# ML estimates for known or invented materials (not first-principles results)

According to ML-r²SCAN+rVV10, a-Ge63Te30Sb7 (remark: a learned potential made the glass) has a formation energy E_f of 0.13 eV/atom.
At the ML-r²SCAN level, amorphous Zr74Cu26 (remark: a learned potential made the glass) shows a formation energy E_f of 0.03 eV/atom.
At the ML-r²SCAN+rVV10 level, a-B61Ga39 (2.334 g/cm3) (remark: a learned potential made the glass) shows a formation energy E_f of 0.23 eV/atom.
According to ML-r²SCAN+rVV10, a-SiO2-Li2O-Al2O3 (molar ratio 77.3:14.7:8) (remark: a learned potential made the glass) has a formation energy E_f of -2.93 eV/atom.
At the ML-r²SCAN+rVV10 level, amorphous Ge28P49Te23 (remark: a learned potential made the glass) shows a formation energy E_f of 0.11 eV/atom.
At the ML-r²SCAN+rVV10 level, a-Al76H15N9 (2.446 g/cm3) (remark: a learned potential made the glass) shows a formation energy E_f of -0.07 eV/atom.
At the ML-r²SCAN+rVV10 level, a-S35Ge28Te24Si13 (remark: a learned potential made the glass) shows a formation energy E_f of -0.23 eV/atom.
At the ML-r²SCAN+rVV10 level, amorphous H35Al14N39C12 at 1.959 g/cm³ (remark: a learned potential made the glass) shows a formation energy E_f of -0.69 eV/atom.
At the ML-r²SCAN+rVV10 level, amorphous Sb56Ge20Se24 (remark: a learned potential made the glass) shows a formation energy E_f of 0.03 eV/atom.
At the ML-r²SCAN+rVV10 level, a-Si0.64Al0.3B0.06O0.56N0.84 (remark: a learned potential made the glass) shows a formation energy E_f of -1.81 eV/atom.
At the ML-r²SCAN+rVV10 level, amorphous La2O3-doped Y2O3 (15 mol% La2O3) (remark: a learned potential made the glass) shows a formation energy E_f of -3.77 eV/atom.
According to ML-r²SCAN, a-Fe68W17B15 (remark: a learned potential made the glass) has a formation energy E_f of 0.16 eV/atom.